Surrogate-model predictions

formula; theory; work of separation [J/m^2]
Ta2B(101) [I4/mcm]/Tc(10-10) [P63/mmc] interface; surrogate r2SCAN+rVV10; 5.15
Mo(100) [Im-3m]/GdSb(100) [Fm-3m] interface; surrogate r2SCAN+rVV10; 3.45
KBr(100) [Fm-3m]/BeO2H2(001) [P212121] interface; surrogate r2SCAN+rVV10; 0.41
ZrSi2(010) [Cmcm]/Y2BiO2(101) [I4/mmm] interface; surrogate r2SCAN+rVV10; 2.03